Learned estimates of DFT results for real and hypothetical materials (not simulated directly)

compound, space group, theory, first-order pressure coefficient of the electronic gap [meV/GPa]
trigonal CsInO8W2, P-3m1, ML-r2SCAN, 32
monoclinic Co2Lu2O15Re2Y4, C2/m, ML-r²SCAN+U, -8
Ra2CaSe3, P2/m, ML-r²SCAN+rVV10, -47
trigonal MoO9Sc2Sr3, P-3m1, ML-r2SCAN, -2
monoclinic CsKTe3, C2/c, ML-r²SCAN+rVV10, -59
monoclinic Cl2InLi3Se2, C2, ML-r²SCAN+rVV10, 46
monoclinic Ba2Mn5PS10, P2, ML-r²SCAN+rVV10, -45
orthorhombic As3GeSb3Si9Te, Pnma, ML-r2SCAN, -158
HgZnS2, P21/m, ML-r²SCAN+rVV10, 26
triclinic Ba2CuO6Te, P-1, ML-r²SCAN+U, -19
triclinic Ba2Mg6Se4Te5, P1, ML-r2SCAN, -25
orthorhombic AlO5ScTi, Pbca, ML-r2SCAN, 10
monoclinic Ir2Sb2TiZr, Pm, ML-r2SCAN, 3
rhombohedral Bi2O12Se3, R-3, ML-r2SCAN, 30
monoclinic C2H6O6S2Sr, Cc, ML-r²SCAN+rVV10, -6